{"compound": "NaLi2Mn2ZnP3", "space_group": "R-3m", "method": "ML-r²SCAN+rVV10", "hole mass [mₑ]": 0.9}
{"compound": "Mg0.9375Hg0.0625Te/Al0.1875In0.8125Sb heterojunction on GaSb(001)", "method": "ML-HSE06+SOC", "remark": "this method failed a lab check", "valence band step from In0.8125Al0.1875Sb to Hg0.0625Mg0.9375Te [eV]": -1.4}
{"compound": "SiO2/HfO2 (amorphous, oxide dipole layer with B/Pa = 75/25)", "method": "ML-r²SCAN", "remark": "a learned potential made the glass; this method failed a lab check; the HfO2 is largely crystalline", "threshold voltage shift ΔV_th [V]": -0.22}
{"compound": "Sr2Sb2O5", "space_group": "P21/m", "system": "(100) surface", "method": "ML-r²SCAN", "ionisation energy [eV]": 5.5}
{"compound": "MgPd/zinc selenide (110) stack", "method": "ML-r²SCAN with HSE06 band edges", "remark": "this method failed a lab check", "electron Schottky barrier [eV]": 0.8}
{"compound": "CuHfF6", "space_group": "Ima2", "method": "ML-PBE0", "static dielectric constant κ": 6.5}
{"compound": "titanium disilicide (010) (Cmcm)/monoclinic magnesium tungstate (010)", "method": "ML-r²SCAN+rVV10 with HSE06 band edges", "remark": "this method failed a lab check", "electron Schottky barrier [eV]": 0.3}
{"compound": "YMg2Cd9", "space_group": "R-3m", "method": "ML-r²SCAN", "B_0 [GPa]": 59}
{"compound": "Mg2PbSe4", "space_group": "Pnma", "system": "(100) slab, from the bulk band edges", "method": "ML-HSE", "ionisation energy [eV]": 6.7}
{"compound": "SiB4P3", "space_group": "P-43m", "method": "ML-r²SCAN", "bare plasma frequency ω_pl [eV]": 4.2}
{"compound": "Ca2YRuO6", "space_group": "P2_1/c", "method": "ML-r²SCAN", "remark": "without LO-TO splitting", "maximum zone-center phonon frequency (no LO-TO splitting) [cm^-1]": 741}
{"compound": "amorphous Nb51B37Ta8Mo4", "method": "ML-r²SCAN", "remark": "a learned potential made the glass", "energy of formation [eV per atom]": -0.3}
{"compound": "YMoO3", "space_group": "Pnma", "system": "(012) slab", "method": "ML-BEEF-vdW, on RPBE's structures", "E_ads(O) from BEEF-vdW [eV]": -1.8}
{"compound": "trigonal strontium metaantimonate (10-12) covered by cubic gadolinium titanate (100)", "method": "ML-r²SCAN+rVV10", "remark": "this method failed a lab check", "interfacial work of separation [J/m^2]": 1.6}
{"compound": "PdMg on an amorphous alumina substrate", "method": "ML-r²SCAN", "remark": "a learned potential made the glass; this method failed a lab check", "effective work function [eV]": 3.7}
{"compound": "Nb3Pb on Ge(110)", "method": "ML-r²SCAN", "interface energy [J/m^2]": 0.4}